Rough figures, taken from calculations and perturbed at random

compound  system  functional  remark  neutral binding energy [eV]
monoclinic HfO2  nearest-neighbor pair of nitrogen substituting for oxygen and lanthanum substituting for hafnium  approximate HSE06  La_Hf–N_O(0) has rearranged away from the named sites; the host may rearrange around La_Hf–N_O(0)  2.27